Within ML-r2SCAN meta-GGA, Ga6Ge4O15 (P3) is found to have an electron band mass of 0.6 mₑ.

Within ML-PBEsol+U, Ca1 O7 Si2 Sr2 (#113) is found to have a clamped-ion dielectric permittivity ε(∞) of 2.9.

Within ML-r2SCAN meta-GGA, Ag1 Gd1 Se2 (#5) (temperature: 300) is found to have an isotopically pure average lattice thermal conductivity at 300 K (r2SCAN, BTE) of 0.9 W/m·K.

Within ML-RPBE, the (10-11) surface of Ni3S8 (R-3) is found to have an adsorption energy of atomic oxygen at the GGA-RPBE level of 1.6 eV.

In1 La1 O3 (#185) was studied in ML-HSE06 hybrid DFT, where its estimated electronic band gap equals 3.6 eV.

A (210) slab of Ga1 Mo6 Si1 (#200) was studied in ML-r2SCAN meta-GGA, where its adsorption energy of NH$_3$ calculated with the r²SCAN functional equals -1.2 eV.

amorphous C83Sc17 oxynitride with 50% N was studied in ML-r2SCAN+rVV10 (remark: a learned potential made the glass), where its energy of formation from the elements equals -1.5 eV per atom.

Sb6 Ta6 Th2 Ti1 V3 (#166) was studied in ML-r2SCAN meta-GGA, where its electron-phonon resistivity at 300 K equals 77 uOhm cm.

Within ML-RPBE, a (210) slab of In2 Mg1 P4 Si1 (#31) is found to have an adsorption energy of atomic nitrogen at the GGA-RPBE level of 0.7 eV.

Cd2 Cu2 P4 Sr3 (#164) was studied in ML-r2SCAN meta-GGA, where its estimated electronic band gap equals 0.4 eV.

Si$_{0.41}$Al$_{0.39}$Ca$_{0.2}$O$_{0.96}$N$_{0.43}$ glass was studied in ML-r2SCAN meta-GGA (remark: a learned potential made the glass), where its ε$_s$ equals 9.

Within ML-r2SCAN+rVV10 with HSE06 band edges, 1L HfSe$_2$ in contact with Cu(100) (remark: this method failed a lab check) is found to have a Schottky barrier Φ$_n$ of 0.2 eV.